At the ML-DFT-r2SCAN level, an isolated Hf impurity in face-centered tetragonal In shows a dissolution energy from the elemental solute of 0.12 eV.